Estimated by a model fitted to DFT

Q: What does ML-predicted HSE06 give for Be on Ga's site next to Cu on Ga's site in wurtzite GaN (remark: shallow levels aren't counted)?
A: The ε(-2/-3) measured down from the conduction band edge is 0.82 eV.

Task: estimate the estimated r2SCAN result for the interstitial Si atom with charge 0 in ZrO2 [P21/c] (monoclinic).
Answer: migration barrier 2.26 eV

Q: What does estimated HSE06 give for Fe on Hf's site next to Se on O's site in monoclinic HfO2 (remark: shallow levels aren't counted)?
A: The energy of the +3/+2 transition above the valence band top is 1.45 eV.

Q: What does ML-estimated HSE06 give for substitutional Mo on the B site with Sb on the B sublattice as its nearest neighbour in cubic BAs (remark: shallow levels aren't counted)?
A: The transition level above valence band (+2/+1) is 0.8 eV.

Q: What does ML-estimated HSE06 give for the C_Si-Sb_Si pair in beta-SiC?
A: The energy released by the reaction C_Si(0) + Sb_Si(+1) → C_Si–Sb_Si(+1) is 0.15 eV.

Q: What does ML-predicted HSE06 give for the Nb_Al-Ni_i complex in wurtzite AlN?
A: The binding energy, neutral complex from neutral partners is 0.76 eV.

Q: What does ML-r2SCAN give for vacancy-assisted Re on Al sites (with V_Al), q = -3 in Al2O3 (corundum)?
A: The migration energy is 2.81 eV.

Q: What does ML-estimated HSE06 give for a complex of an extra H atom between lattice sites and Y substituting for Ca at nearest-neighbour separation in fluorite CaF2 (remark: shallow levels aren't counted)?
A: The +2/0 level relative to the VBM is 5.33 eV.

Task: estimate the ML-predicted HSE06 result for a nearest-neighbor pair of an extra, interstitial Fe atom and C at an O site in β-Ga2O3.
Answer: energy gain upon C_O(-1) + Fe_i(0) → C_O–Fe_i(-1) 1.12 eV

Q: What does ML-predicted r2SCAN give for N hopping via vacancies in CdTe [F-43m] (zinc-blende, on Te's site, paired with a vacancy of Te, charge -1)?
A: The rate-limiting migration barrier is 1.87 eV.

Q: What does ML-predicted HSE06 give for a complex of one Sn atom in place of a host Ge atom and Zn substituting for Ge at nearest-neighbour separation in diamond-cubic Ge [Fd-3m] (remark: shallow levels aren't counted)?
A: The transition level above valence band (-1/-2) is 0.18 eV.

Task: estimate the surrogate HSE06 result for a single Re atom replacing Si next to one Na atom in an interstitial position in α-quartz SiO2 (remark: shallow levels aren't counted).
Answer: -1/-2 level, VBM-referenced 7.53 eV

Task: estimate the ML-estimated HSE06 result for Y(i) with charge +3 in InGaZnO4 (ordered crystalline).
Answer: migration barrier 1.46 eV

Q: What does ML-predicted HSE06 give for the S_Si substitutional defect with O on the Si sublattice as its nearest neighbour in silicon (remark: shallow levels aren't counted)?
A: The ε(+1/0) − E_V is 0.8 eV.

Task: estimate the ML-HSE06 result for Mg on Si's site next to S on N's site in Si2N2O [Cmc21] (remark: shallow levels aren't counted).
Answer: position of the -1/-3 level above the VBM 6.29 eV

Q: What does ML-predicted HSE06 give for the 1NN complex of an interstitial Fe atom with one Li atom in an interstitial position in zinc-blende SiGe [F-43m] (an ordered alloy)?
A: The complex binding energy with E_F at mid-gap is 0.19 eV.

Q: What does ML-predicted HSE06 give for Te on the O sublattice paired with one P atom in place of a host Ge atom at nearest-neighbour distance in rutile GeO2 [P42/mnm] (remark: shallow levels aren't counted)?
A: The transition level below conduction band (+3/+1) is 2.86 eV.

Q: What does ML-estimated HSE06 give for the Cd-on-Ga substitution adjacent to the Sr-on-Ga substitution in zinc-blende GaAs?
A: The binding energy associated with Cd_Ga(-1) + Sr_Ga(+1) + h⁺ → Cd_Ga–Sr_Ga(+1) is 0.37 eV.

Q: What does estimated HSE06 give for the 1NN complex of the Cd_Zr substitutional defect with an interstitial H atom in zircon, ZrSiO4?
A: The complex binding energy, Cd_Zr(-1) + H_i(+1) → Cd_Zr–H_i(0) is 0.98 eV.

Task: estimate the ML-estimated HSE06 result for the Mg_Hf-Cu_i pair in hafnon, HfSiO4 (remark: shallow levels aren't counted).
Answer: -1/-3 level, VBM-referenced 6.71 eV

Task: estimate the ML-predicted HSE06 result for diffusing H interstitials with charge +1 in MoS2 [P63/mmc] (bulk 2H).
Answer: migration barrier 0.57 eV

Q: What does estimated HSE06 give for Mg on La's site next to Mo on La's site in hexagonal La2O3 [P-3m1] (remark: shallow levels aren't counted)?
A: The E(-2/-3) − E_VBM is 4.82 eV.

Task: estimate the ML-predicted HSE06 result for the first-neighbour pair formed by the Be-on-Zn substitution and Y substituting for Zn in wurtzite ZnO.
Answer: binding energy (attraction positive) for Be_Zn(0) + Y_Zn(+1) → Be_Zn–Y_Zn(+1) 0.2 eV